Properties predicted by machine learning for real and hypothetical materials

Hf2Mn3Au in #194 was studied in ML-r²SCAN, where its maximum local spin magnetic moment μ_spin within a sphere equals 3.42 Bohr magnetons.
CaCo2O4 in #29 was studied in ML-r²SCAN+U, where its maximum local spin magnetic moment μ_spin within a sphere equals 1.93 Bohr magnetons.
TaV2Pd8 in C2/m was studied in ML-r²SCAN, where its maximum local spin magnetic moment μ_spin within a sphere equals 1.72 Bohr magnetons.
La5Nb8Ir15S4 in #36 was studied in ML-r²SCAN, where its maximum local spin magnetic moment μ_spin within a sphere equals 0.32 Bohr magnetons.
Within ML-r²SCAN+U, Sr2MnO3 in #15 is found to have a maximum local spin magnetic moment μ_spin within a sphere of 3.93 Bohr magnetons.
U4Ru7B6 in Im-3m was studied in ML-r²SCAN, where its maximum local spin magnetic moment μ_spin within a sphere equals 1.23 Bohr magnetons.
Within ML-r²SCAN+U, B2GaCrO6 in #12 is found to have a maximum local spin magnetic moment μ_spin within a sphere of 2.48 Bohr magnetons.
Within ML-r²SCAN, MoSi2PtN in P4/mmm is found to have a maximum local spin magnetic moment μ_spin within a sphere of 0.40 Bohr magnetons.
Within ML-r²SCAN, MnAgAuGa in #115 is found to have a maximum local spin magnetic moment μ_spin within a sphere of 4.15 Bohr magnetons.
Within ML-r²SCAN+rVV10, TlCrSnSe4 in #6 is found to have a maximum local spin magnetic moment μ_spin within a sphere of 2.92 Bohr magnetons.
Within ML-r²SCAN, V4Ga5Ge2Au3 in #59 is found to have a maximum local spin magnetic moment μ_spin within a sphere of 1.40 Bohr magnetons.
CaMnCuF6 in #2 was studied in ML-r²SCAN+U, where its maximum local spin magnetic moment μ_spin within a sphere equals 4.10 Bohr magnetons.